Ba₂Cu₂ZrSe₅ (barium copper zirconium selenide) in C2/m, #12
functional: ML-r2SCANh
predicted bandgap energy: 0.64 eV

KSb₂O₄(PO₄) in C2/c, #15
functional: ML-r²SCAN
predicted bandgap energy: 3.19 eV

Hf-Sn compound Hf₃Sn₂ in P4/mbm, #127
functional: ML-GGA-PBEsol
predicted bandgap energy: 0.00 eV

Y₁₂Si₆Bi in Im3̄, #204
functional: ML-r²SCAN
predicted bandgap energy: 0.00 eV